According to ML-DFT-r2SCAN, crystalline IrNb/a-HfO2 (remark: a learned potential made the glass) has a work per unit area to separate the interface without relaxation of 3.78 J/m². At the ML-r2SCAN+rVV10 level, rhombohedral YN2H2 (R3m, rhombohedral) shows a modulus of rigidity (G) of 28.6 GPa.